Machine-learning estimates for possibly hypothetical materials (not simulated directly)

At the ML-DFT-r2SCAN level, the (121) surface of ordered Cu2Te2.5Se0.5 [Pmmn] shows an electron work function of 5.01 eV.

At the ML-DD-r2SCANH with spin-orbit coupling level, TiSn15S32 [R-3m] shows an estimated bandgap energy of 2.02 eV.

At the ML-r2SCAN+rVV10 with HSE06 band edges level, an OsAl2(001) (I4/mmm)/ScCl3(0001) (R-3) heterostructure shows a hole barrier from the film into the substrate of 3.92 eV.

At the ML-DFT-r2SCAN level, ordered CsTe0.5S1.5 [P2_1/c] shows a hole eff. mass of 7.6 m₀.

According to ML-r2SCAN with HSE06 band edges, a film of TiNiGa on InAlP2(110) (remark: this method failed a lab check) has an n-type Schottky barrier of 0.92 eV.

According to ML-r2SCAN+rVV10 with HSE06 band edges, a Li3TaO4(010) (C2/c)/PbTiO3(100) (Pm-3m) heterostructure has a hole barrier from the film into the substrate of -1.35 eV.

At the ML-r2SCAN+U+rVV10 level, the (20-21) surface of AgNiBr3 [P6_3/mmc] (from the bulk band edges) shows an ionization energy of 6.69 eV.

According to ML-r2SCAN with HSE06 band edges, B replacing C in In4CO4 [Cmc2_1] (growth conditions most conducive to defect formation) (remark: further charges may be stable) has a formation energy (EF = Eg/2) of 1.43 eV.

At the ML-DFT-r2SCAN level, MgSc2S4 (magnesium scandium sulfide) [Cmmm] shows a mean linear CTE at room temperature of 12.1 ×10⁻⁶ K⁻¹.

At the ML-DFT-PBEsol level, La3Mg3Al8 [Immm] shows an electrical resistivity at 300 K of 41.5 micro-ohm cm.

According to ML-DFT-r2SCAN, a crystalline TaYN2/a-HfO2 gate stack, interfacial oxygen 4.5 nm⁻² (remark: a learned potential made the glass; this method failed a lab check) has an eWF of 3.79 eV.

At the ML-DFT-r2SCAN level, the (100) surface of Fe3TaTe4 [P-43m] shows a ΔE_H* (r2SCAN) of 0.32 eV.